# Values estimated by a neural network for materials that may not exist (not calculations)

* ordered GeS0.25Se0.75 (#160), Ge–S exchange defect, charge: 0: ML-r2SCAN+rVV10 swap energy ΔE_swap for two nearby atoms 1.4 eV
* SrCaCu2N2 (P4/nmm), Sr and N on each other's sites, charge: 0: ML-r2SCAN swap energy ΔE_swap for two nearby atoms 6.8 eV